compound	space group	case	functional	ionization energy [eV]
Sr2TaN3	C2/c	(001) surface	ML-r2SCAN+rVV10	4.09